Surrogate-model predictions

surrogate HSE06 gives the complex formed by an O vacancy and substitutional Fe on the Al site (V_{O}–Fe_{Al}) in sapphire (aluminum(III) oxide) a complex binding energy (Fe_{Al}^{+1} + V_{O}^{+2} ⇌ (Fe_{Al}–V_{O})^{+3}, positive means attraction) of -0.53 eV.

ML-estimated HSE06 predicts that migration of the Mo interstitial in germanium(IV) oxide (GeO2) in P42/mnm, no. 136 (rutile, triply positive) has a migration barrier of 2.1 eV.